Estimates, from a fitted model

# ML-estimated highest phonon frequency ω_max [meV]; ML-estimated Debye temperature [K]; ML-estimated melting temperature [kelvins]; ML-estimated total thermal conductivity [W/(m K)]
LiMnH2CSO6 = 318, 398, 780, 1.47
Ce4Br7 = 22.6, 158, 1200, 1.26
Er4Zr4Fe2O17 = 93.8, 476, 2000, 2.45
MoFe2As12 = 40.8, 423, 1200, 3.93
CuB2O3 = 173, 599, 1100, 6.1
Pr0.05Er0.95Cl3 = 37.4, 184, 1000, 1.29
LiPO2 = 131, 422, 810, 4.28
Ba3Mg5Cr3NiO18 = 115, 415, 1500, 2.24
BaNiC2 = 189, 293, 1500, 4.51
NaLaSe2O8 = 112, 348, 1100, 2.01
Y3HfN = 50.0, 310, 1900, 12.8
KLaMo2O8 = 112, 314, 1400, 2.63
cubic Mg(CN)2 (Pn-3m) = 285, 261, 630, 7.1
Hf0.96Zr0.04N1.33 = 90.4, 464, 2700, 4.25
HoNiPO = 67.4, 337, 1800, 9.3
Gd2ICl9 = 42.4, 159, 630, 0.91